Learned estimates of DFT results for possibly hypothetical materials (not first-principles results):

PrScZn₆ [P6̄m2]
functional: ML-r2SCAN
volume: 17.7 Å³ per atom